According to ML-r2SCAN+rVV10, La17.2Zr16.5Ta2.2O64.2 glass (remark: a learned potential made the glass) has a density of 6.05 g/cm³.
At the ML-r2SCAN+rVV10 level, Si17.1Ge12.1Ti3B1.3O66.4 glass (remark: a learned potential made the glass) shows a density of 2.80 g/cm³.
According to ML-r2SCAN+rVV10, amorphous W76Ge16Hf8 oxide (remark: a learned potential made the glass) has a density of 5.32 g/cm³.
According to ML-r2SCAN+rVV10, Ca27.7B6.7La6.3Hf4O55.3 glass (remark: a learned potential made the glass) has a density of 4.14 g/cm³.
At the ML-r2SCAN+rVV10 level, non-crystalline lanthanum hafnium oxynitride (La₀.₆₅Hf₀.₃₅O₀.₉₄₅N₀.₄₈₇) (remark: a learned potential made the glass) shows a density of 7.27 g/cm³.
According to ML-r2SCAN+rVV10, GeSbTeS glass (atomic ratio Ge:Sb:Te:S = 22:33:21:24) (remark: a learned potential made the glass) has a density of 5.06 g/cm³.
According to ML-r2SCAN+rVV10, Hf23.6La11Si4.7O35.1N25.4 glass (remark: a learned potential made the glass) has a density of 8.02 g/cm³.
At the ML-r2SCAN level, amorphous Zn75Ta21Ti4 (remark: a learned potential made the glass) shows a density of 9.67 g/cm³.
According to ML-r2SCAN+rVV10, amorphous Sn58Al16Ga14Cu12 oxide (remark: a learned potential made the glass) has a density of 5.97 g/cm³.
According to ML-r2SCAN+rVV10, amorphous Si57Al43 oxynitride with 70% N (remark: a learned potential made the glass) has a density of 3.02 g/cm³.
At the ML-r2SCAN+rVV10 level, Hf27.6Sc6.9O65.5 glass (remark: a learned potential made the glass) shows a density of 8.55 g/cm³.
At the ML-r2SCAN level, amorphous Zr16Cu60Ta15P9 (remark: a learned potential made the glass) shows a density of 9.46 g/cm³.